# Predictions of a model fitted to DFT for possibly hypothetical materials (not first-principles results)

Calculations on Sr3CuSn4O12 (Pm-3m) with ML-HSE06 yield a predicted band gap of 2.6 eV.
With ML-r2SCAN, we obtain for thulium oxyiodide (TmOI) (P2₁/c) an isotope-pure κph at T = 300 K, averaged over directions (BTE, r2SCAN) of 3.2 W/(m·K).